Task: estimate the ML-r2SCAN result for the (10-10) surface of BaAgAu2Ga2 [P-3m1, no. 164].
Answer: work function φ 3.58 eV

Q: What does ML-r2SCAN give for the (110) surface of Sn4Os [I4/m, no. 87]?
A: The work function φ is 4.21 eV.